ML-r²SCAN predicts that an amorphous SiO2–HfO2 dielectric stack incorporating a layer of Tl–Te–O with cation fractions of 75% Tl and 25% Te (remark: a learned potential made the glass; this method failed a lab check; the HfO2 is largely crystalline) has a Vt shift of -1.11 V.
ML-r²SCAN gives an amorphous SiO2–HfO2 dielectric stack incorporating a layer of Ba–La–O with cation fractions of 50% Ba and 50% La (remark: a learned potential made the glass; this method failed a lab check; the HfO2 is largely crystalline) a Vt shift of -1.06 V.
ML-HSE06+SOC predicts that a ZnxCd1−xS (x = 0.125)/GaSb heterostructure grown on GaAs(001) (remark: this method failed a lab check) has a hole barrier from Zn0.125Cd0.875S into GaSb of -2.3 eV.
ML-PBEsol predicts that Na2ZrAs6H6 in C2/m has an estimated bandgap energy of 0.6 eV.
ML-r²SCAN gives Ba4Sc6O13 in P4_2/mmc, No. 131 a shear modulus μ of 69 GPa.
ML-r²SCAN predicts that Cu2Zn4Al in C2/m, No. 12 has a formation enthalpy of 0.0 eV per atom.
ML-HSE06 predicts that In on Sn's site in HfSn2S6 in P-31m (remark: further charges may be stable) has a (0/+) donor level above the valence band of 0.3 eV.
ML-r2SCAN with HSE06's shift predicts that a-Ta0.53Si0.47O0.906N0.906 (remark: a learned potential made the glass; this method failed a lab check) has an estimated Tauc band gap of 3.4 eV.